Estimates from a network trained on simulations for materials that may not exist.

| crystal | symmetry | functional | elastic modulus c12 [GPa] |
|---|---|---|---|
| cubic ScCoNiAl | F-43m, no. 216 | ML-DFT-r2SCAN | 87 |
| orthorhombic V₃CaSi₂ | Fmm2, no. 42 | ML-DFT-r2SCAN | 56 |
| orthorhombic Sc₄Ta₆ZnSn₇C₅ | Fmmm, no. 69 | ML-DFT-r2SCAN | 68 |
| tetragonal La₂TiPt₄Ge₃ | P-4m2, no. 115 | ML-DFT-r2SCAN | 86 |
| tetragonal CrMnCu₂Ge₄ | P4mm, no. 99 | ML-DFT-r2SCAN | 54 |
| tetragonal Ti₂Mn₂RhIrGe₂ | P-4m2, no. 115 | ML-DFT-r2SCAN | 153 |
| monoclinic Ti₃Ca₇ | C2/m, no. 12 | ML-DFT-r2SCAN | 16 |
| trigonal Mg₂Zn₆Ga | P-3m1, no. 164 | ML-DFT-r2SCAN | 59 |
| cubic SiSnBi | F-43m, no. 216 | ML-DFT-r2SCAN | 44 |
| Ag2MgF8 | P21/c | ML-DFT-r2SCAN | 21 |
| Ca2SrAuAl4 | Amm2 | ML-DFT-r2SCAN | 40 |
| monoclinic La₃Dy₃NiSn₆Rh | C2/m, no. 12 | ML-DFT-r2SCAN | 51 |